Surrogate-model predictions

Crystal	Symmetry	System	Method	Migration barrier [eV]
Y3Al5O12	Ia-3d	Mo migration by the interstitial mechanism, garnet, charge +1	ML-predicted r²SCAN	0.84
wurtzite zinc oxide	No. 186	interstitial N diffusion, charge state -1	estimated r²SCAN	1.56
cuprite cuprous oxide	No. 224	interstitial Ta diffusion, charge state +4	ML-estimated HSE	1.18
TiO2	P42/mnm	Mn migration by the interstitial mechanism, rutile, charge +3	ML-predicted r²SCAN	1.23
monoclinic zirconia	No. 14	interstitial Mo diffusion, charge state +6	ML-predicted HSE	2.18
3C-silicon carbide	No. 216	interstitial Ca diffusion, charge state +2	ML-HSE	2.23
zinc blende aluminum arsenide	No. 216	interstitial vanadium diffusion, charge state +2	surrogate HSE	1.66
zinc blende ZnTe	No. 216	interstitial Ti diffusion, charge state 0	surrogate r²SCAN	1.14
zinc blende boron arsenide	No. 216	interstitial Mn diffusion, charge state +2	ML-predicted r²SCAN	1.97
HfO2	P21/c	Al migration by the interstitial mechanism, monoclinic, charge -1	estimated r²SCAN	2.24
SnO2	P42/mnm	Cu migration by the vacancy mechanism, rutile, on Sn's site, paired with a vacancy of Sn, charge -6	ML-predicted r²SCAN	1.77
hexagonal lanthanum oxide	No. 164	interstitial Ag diffusion, charge state 0	ML-r²SCAN	0.54